Estimated by a model fitted to DFT

## tetragonal Ca₄As₂O(001) on top of rhombohedral LiCoO₂(10-14)
ML-r2SCAN+rVV10 results
work of interfacial separation: 0.96 J/m^2

## CsCl-type VTc(100) on top of tetragonal ZrAl₃(001)
ML-r2SCAN+rVV10 results
work of interfacial separation: 4.77 J/m^2

## F-43m NiMnSb(110) on Fm-3m Pd(110)
ML-r2SCAN+rVV10 results
work of interfacial separation: 3.59 J/m^2

## Co(0001)/TiSi₂(111) (C49 type)
ML-r2SCAN+rVV10 results
remark: this method has passed no lab check, and failed one on pairs that react
work of separation (WoS): 3.88 J/m^2

## hexagonal WB₂(0001) on top of D03 LaMg₃(111)
ML-r2SCAN+rVV10 results
work of interfacial separation: 3.48 J/m^2

## rhombohedral CaCN₂(01-12) on top of trigonal Rb₂PtC₂(11-20)
ML-r2SCAN+rVV10 results
work of interfacial separation: 0.54 J/m^2

## Rh(111) on LaInO3(010) (orthorhombic perovskite structure)
ML-r2SCAN+rVV10 results
remark: this method failed a lab check: a work of adhesion's change between two substrates
work of separation (WoS): 2.17 J/m^2

## cubic HfO₂(111) on top of monoclinic MgV₂O₆(10-1)
ML-r2SCAN+rVV10 results
work of interfacial separation: 0.76 J/m^2